Output of a DFT surrogate for materials that may not exist.

According to ML-DFT-r2SCAN, monoclinic RbNiMoO6 [Pc] has a longitudinal piezoelectric g constant maximised over direction of 83 mV m/N.
According to ML-DFT-r2SCAN, Th3NpO8 [I-43m] has a longitudinal piezoelectric g constant maximised over direction of 26 mV m/N.
According to ML-DFT-r2SCAN, tetragonal ZrAl2Pt4Sb4 [I-42m] has a longitudinal piezoelectric g constant maximised over direction of 6 mV m/N.
At the ML-DFT-r2SCAN level, HfZrSc2TiGe2O11 [P1] shows a longitudinal piezoelectric g constant maximised over direction of 85 mV m/N.
At the ML-DFT-r2SCAN level, monoclinic Pb2NbS2(SeS3)2Cl [P21] shows a longitudinal piezoelectric g constant maximised over direction of 67 mV m/N.
At the ML-DFT-r2SCAN level, monoclinic CuNiPoTeO6 [P21] shows a longitudinal piezoelectric g constant maximised over direction of 86 mV m/N.
At the ML-r2SCAN and HSE06 level, Ca3Ho4O9 [R3] shows a longitudinal piezoelectric g constant maximised over direction of 32 mV m/N.
At the ML-DFT-r2SCAN level, triclinic ZnInAlSe2S2 [P1] shows a longitudinal piezoelectric g constant maximised over direction of 51 mV m/N.
At the ML-DFT-r2SCAN level, triclinic NaLiO2 [P1] shows a longitudinal piezoelectric g constant maximised over direction of 82 mV m/N.
At the ML-r2SCAN+rVV10 and r2SCAN level, rhombohedral CdInSbTe [R3m] shows a longitudinal piezoelectric g constant maximised over direction of 10 mV m/N.
According to ML-r2SCAN+rVV10 and r2SCAN, trigonal Cs4Cu6S5 [P31m] has a longitudinal piezoelectric g constant maximised over direction of 80 mV m/N.
At the ML-DFT-r2SCAN level, cubic Ga7SbP8 [F-43m] shows a longitudinal piezoelectric g constant maximised over direction of 16 mV m/N.